Approximate values from a learned model for real and hypothetical materials (not first-principles results).

Fe₃Sb₂O₇Br (R3m, #160) by ML-r²SCAN+U => m_h 4.5 m_e
V₂SSiO₆ (P1, #1) by ML-r²SCAN+U => m_h 5.4 m_e
PbSF₆ (R3̄m, #166) by ML-r2SCAN meta-GGA => m_h 2.21 m_e
Zn₉Cu₆Se₄S₈ (R3m, #160) by ML-r²SCAN+rVV10 => m_h 0.84 m_e
Mn₂Ta₂O₇ (C2/m, #12) by ML-r2SCAN meta-GGA => m_h 6.2 m_e
Cs₂HgCdCl₆ (I4/m, #87) by ML-r²SCAN+rVV10 => m_h 0.85 m_e
Na₂TlCr₃GeO₈ (R32, #155) by ML-r²SCAN+U => m_h 4.0 m_e
Zr2Te4O11F2 (P-1) by ML-r²SCAN+rVV10 => m_h 2.79 m_e
K2UZrS6 (Fm-3m) by ML-r2SCAN meta-GGA => m_h 0.65 m_e
Li₃CuO₃ (P4₂/mnm, #136) by ML-r2SCAN meta-GGA => m_h 4.4 m_e
C₁₆H₁₆MnLiO₂₀ (I4̄, #82) by ML-r²SCAN+rVV10 => m_h 19.2 m_e
Ra2NbVO6 (I4/mmm) by ML-r²SCAN+U => m_h 5.7 m_e
Zn₂AtF₃ (Pmm2, #25) by ML-r²SCAN+rVV10 => m_h 0.64 m_e
SmLu₃As₄Pb₆O₁₉ (P2, #3) by ML-r2SCAN meta-GGA => m_h 2.70 m_e
C₁₇H₁₅BrO₂S (P1̄, #2) by ML-r²SCAN+rVV10 => m_h 9.0 m_e
Rb₂BaSiO₄ (P2₁3, #198) by ML-r2SCAN meta-GGA => m_h 11.4 m_e